Neural-network predictions.

Calculations on GdSi2 on InGaAs2(110) with ML-r2SCAN with HSE06 band edges (remark: this method failed a lab check; 4f levels left out) yield a barrier height Φ<sub>Bn</sub> of -0.09 eV.